Values estimated by a neural network for real and hypothetical materials (not calculations)

[ML-r²SCAN with HSE06 band edges] Hf2Pd on 6H-SiC(000-1) (remark: this method failed a lab check): electron injection barrier = 0.8 eV